At the ML-r²SCAN level, orthorhombic ordered ZrSc$_{4.5}$In$_{0.5}$NbN$_2$ (131) (Fmmm, no. 69) shows an energy of adsorption of CH$_3$ (r²SCAN meta-GGA) of -0.6 eV. According to ML-r2SCAN with HSE06's shift, non-crystalline Zn$_{0.47}$Ge$_{0.3}$W$_{0.18}$Sn$_{0.05}$O$_{1.71}$ (remark: a learned potential made the glass; this method failed a lab check) has an estimated Tauc-plot optical bandgap of 4.0 eV. At the ML-r2SCAN+rVV10 level, the (001) surface of orthorhombic RbZnGdAs$_2$ (rubidium zinc gadolinium arsenide) (Pnma, no. 62) shows a surface formation energy of 0.5 J m⁻². At the ML-r²SCAN level, Zr2Rh2Si (P4/mbm) shows a plasma energy of 4.0 eV.